Machine-learning estimates, not calculations

crystal  method  remark  work of separation [J/m²]
CrB-type TaB (010) on top of wolframite InNbO4 (010)  ML-predicted r2SCAN+rVV10  this method failed a lab check: work of separation  3.29
cubic YSe (100) on top of fcc Au (110)  ML-predicted r2SCAN+rVV10  -  2